Compound & Symmetry & Theory & Gap slope with pressure [meV/GPa] \\
\hline
strontium iridium oxide SrIrO4 & P2/c, #13 & ML-r2SCAN+U & -8 \\
lanthanum beryllium phosphide LaBe3P3 & P63/mmc, #194 & ML-DFT-r2SCAN & -26 \\
Y14Cd3In2Se21S13 & P3m1, #156 & ML-r2SCAN+rVV10 & -34 \\
C12H12Br2CdN2 & C2/c & ML-r2SCAN+rVV10 & -91 \\
yttrium gold tin telluride YAuSnTe3 & P21/m, #11 & ML-r2SCAN+rVV10 & -107 \\
Lu2W3O12 & P-421m & ML-DFT-r2SCAN & 14 \\
CuC6N4H6 & P21, #4 & ML-r2SCAN+rVV10 & -20 \\
KMn2(AsO4)3 & R-3c, #167 & ML-DFT-r2SCAN & 49 \\
SrCuBS4 & I4/mcm, #140 & ML-DFT-r2SCAN & -30 \\
zinc beryllium oxide Zn2BeO3 & P21/c, #14 & ML-DFT-r2SCAN & 19 \\
Sr7H12At2 & P-6, #174 & ML-DFT-r2SCAN & 22 \\
SrLi2GeSeS3 & P1, #1 & ML-DFT-r2SCAN & -39 \\
Sc2Fe3P6TeO24 & P1 & ML-r2SCAN+U & 3 \\
lanthanum bismuth sulfide La3BiS6 & Cmc21, #36 & ML-r2SCAN+rVV10 & -50 \\
Co2Fe3P6ZrO24 & P1, #1 & ML-r2SCAN+U & 16 \\
TeCo2Cl6 & P42/mnm, #136 & ML-r2SCAN+U & -25 \\
Zn4As2Se & P-4m2, #115 & ML-r2SCAN+rVV10 & 42 \\
K2GaSeBrO & C2/m, #12 & ML-r2SCAN+rVV10 & 96 \\
barium copper zirconium oxide Ba4Cu3ZrO9 & Pm-3n, #223 & ML-DFT-r2SCAN & 7 \\
calcium thorium thallium chloride Ca4ThTl3Cl15 & Pmma, #51 & ML-r2SCAN+rVV10 & -68 \\
Al2CrN4 & P21/m & ML-DFT-r2SCAN & 6 \\
Ca2ZnN2 & Cmc21 & ML-DFT-r2SCAN & 33 \\
BaBiF7 & Pa-3 & ML-DFT-r2SCAN & 25 \\
AlC4N2H4Cl3 & C2/c, #15 & ML-r2SCAN+rVV10 & -88 \\
barium mercury iron fluoride BaHgFeF7 & P2/c, #13 & ML-DFT-r2SCAN & -10 \\
C2H10AlN & P21/c, #14 & ML-r2SCAN+rVV10 & 48 \\
scandium tantalum oxide ScTaO4 & Cmc21, #36 & ML-DFT-r2SCAN & 8 \\
Rb3BO3 & P21/c & ML-DFT-r2SCAN & 153 \\
calcium platinum oxide CaPtO2 & Ibam, #72 & ML-DFT-r2SCAN & -15 \\
CdThS3O12 & P63/m, #176 & ML-DFT-r2SCAN & 79 \\
lanthanum manganese oxide La2Mn3O9 & C2/m, #12 & ML-DFT-r2SCAN & 18 \\
lanthanum zinc telluride La4ZnTe7 & Cm, #8 & ML-r2SCAN+rVV10 & -59 \\